PbZrO3–KTaO3 heterointerface, coherently strained to (001)-oriented CaZrO3 by an ML model of a dielectric-dependent hybrid + spin-orbit coupling (remark: this method failed a lab check) → valence-band edge of PbZrO3 above that of KTaO3 1.0 eV